Surrogate-model predictions

{"formula": "L12 Ni₃Si(100) on a cubic GaAs(100) substrate", "xc": "ML-predicted r2SCAN+rVV10", "remark": "this method failed a lab check: work of separation", "ideal work of separation [J m-2]": 3.03}
{"formula": "Pnma TcP3(100) on Pn-3m Cu2O(111)", "xc": "ML-predicted r2SCAN+rVV10", "ideal work of separation [J m-2]": 1.79}
{"formula": "R-3m PtTe(0001) on P4/nmm LaSF(001)", "xc": "ML-predicted r2SCAN+rVV10", "remark": "this method failed a lab check: work of separation", "ideal work of separation [J m-2]": 0.36}
{"formula": "C2/m TaSb2(10-1) on P63/mmc Zr(10-10)", "xc": "ML-predicted r2SCAN+rVV10", "ideal work of separation [J m-2]": 2.6}
{"formula": "Pm-3n Nb3Sn(110) on P-1 HfZrO4(001) [baddeleyite (001)]", "xc": "ML-predicted r2SCAN+rVV10", "remark": "this method failed a lab check: work of separation", "ideal work of separation [J m-2]": 2.41}
{"formula": "L12 VIr₃(110) on an orthorhombic CaBr₂(110) substrate", "xc": "ML-predicted r2SCAN+rVV10", "remark": "this method failed a lab check: work of separation", "ideal work of separation [J m-2]": 0.69}
{"formula": "monoclinic SrBi₂O₄(100) on a cubic C(110) substrate", "xc": "ML-predicted r2SCAN+rVV10", "ideal work of separation [J m-2]": 0.62}
{"formula": "orthorhombic V₃B₄(001) on a cubic V₃Si(100) substrate", "xc": "ML-predicted r2SCAN+rVV10", "ideal work of separation [J m-2]": 5.03}